{"formula": "Rh2Si/InGaAs2(001) interface", "xc": "ML-r²SCAN", "specific interface energy γi [J m⁻²]": 1.04}
{"formula": "Hf0.87B0.13O1.935 glass", "xc": "ML-r2SCAN+rVV10", "remark": "a learned potential made the glass", "formation energy [eV per atom]": -3.60}
{"formula": "Co(0001)/Ti-ended 312 MAX-structured Ti3SiC2(0001)", "xc": "ML-r2SCAN+rVV10", "remark": "this method failed a lab check", "work of separation [J m⁻²]": 4.95}
{"formula": "LaNbVO6", "sg": "C2", "xc": "ML-r2SCAN+U", "ΔHf [eV per atom]": -3.14}
{"formula": "AgPdRhO4", "sg": "Imma, no. 74", "xc": "ML-r²SCAN", "ΔHf [eV per atom]": -0.64}
{"formula": "Na2CdPd2O6", "sg": "Cc, no. 9", "xc": "ML-r²SCAN", "modulus of rigidity [GPa]": 43.0}
{"formula": "RaSr4NbSb2P2O17", "sg": "P1, no. 1", "case": "Ra interstitial migration, ion charge: 2, path: the easiest", "xc": "ML-r2SCAN on a learned potential's paths", "diffusion barrier [eV]": 1.01}
{"formula": "junction between Al0.625Ga0.375As and In0.25Al0.75As, coherently strained to (110)-oriented GaAs", "xc": "ML-HSE06 + spin-orbit coupling", "remark": "this method failed a lab check", "conduction band offset Ec(In0.25Al0.75As) − Ec(Al0.625Ga0.375As) [eV]": -0.22}
{"formula": "Pb(111)/rock salt-structured KBr(001)", "xc": "ML-r2SCAN+rVV10 with HSE06 band edges", "ΦBn [eV]": 2.46}
{"formula": "crystalline CuIr/a-ZrO2", "xc": "ML-r²SCAN", "remark": "a learned potential made the glass; this method failed a lab check", "WF_eff [eV]": 4.76}
{"formula": "Ti3In2N(11-20) surface", "sg": "R3m, no. 160", "xc": "ML-r²SCAN", "work function [eV]": 3.81}
{"formula": "Zr4IrPd", "sg": "P4/mcc", "case": "(221) surface", "xc": "ML-r²SCAN", "work function [eV]": 3.74}
{"formula": "UGeSe", "sg": "I4/mmm, no. 139", "xc": "ML-HSE", "predicted Eg [eV]": 0.00}
{"formula": "ordered CdTe0.25S0.75", "sg": "P-43m, no. 215", "case": "neutral S vacancy, sulfur chemical potential at its upper limit", "xc": "ML-r2SCAN+rVV10", "defect formation energy [eV]": 2.91}
{"formula": "Er2NiGe3", "sg": "P63/mmc", "case": "(10-11) surface", "xc": "ML-r²SCAN", "surface energy σ [J m⁻²]": 1.29}
{"formula": "F-doped Rh at 500 K", "xc": "ML-r²SCAN", "free energy of grain boundary segregation [eV]": -1.42}
{"formula": "TiVAt6", "sg": "P-31m, no. 162", "xc": "ML-r²SCAN", "electronic dielectric constant": 7.21}
{"formula": "CaP4O11", "sg": "P-3, no. 147", "xc": "ML-r²SCAN", "effective mass (holes) [m₀]": 6.6}
{"formula": "Ba3Ag2Sn2", "sg": "C2/m, no. 12", "xc": "ML-r²SCAN", "remark": "without LO-TO splitting", "maximum zone-center phonon frequency (no LO-TO splitting) [cm⁻¹]": 143}
{"formula": "LaY2Zn2Au4", "sg": "Amm2, no. 38", "xc": "ML-r²SCAN", "αV/3 at 300 K [×10⁻⁶ K⁻¹]": 14.4}
{"formula": "CaGa2As2", "sg": "R-3m, no. 166", "case": "Se dopant on an As site", "xc": "ML-HSE", "remark": "further charges may be stable", "charge-state transition level (0/+) referenced to the VBM [eV]": 0.38}
{"formula": "Zr2NbIr9", "sg": "P4/mmm, no. 123", "xc": "ML-r²SCAN", "ΔHf [eV per atom]": -0.78}
{"formula": "VNi2Ga/Si(110) interface, with segregated S", "xc": "ML-r2SCAN with HSE06 band edges", "remark": "this method failed a lab check", "ΦBn [eV]": 0.35}
{"formula": "amorphous As31Te44Se25", "xc": "ML-r2SCAN+rVV10", "remark": "a learned potential made the glass", "Young's modulus [GPa]": 17.3}